Predictions of a model fitted to DFT for real and hypothetical materials (not first-principles results)

crystal & method & remark & unrelaxed work of separation [J/m²] \\
\hline
PtCu on amorphous ZrO$_2$ & ML-r2SCAN & a learned potential made the glass & 1.57 \\
Mg3Ir on amorphous SiO2 & ML-r2SCAN & a learned potential made the glass & 1.27 \\
Ti$_3$Ru on amorphous SiO$_2$ & ML-r2SCAN & a learned potential made the glass & 3.02 \\
largely disordered TiLu on amorphous HfO$_2$, with 7 O/nm² at the interface & ML-r2SCAN & a learned potential made the glass & 3.87 \\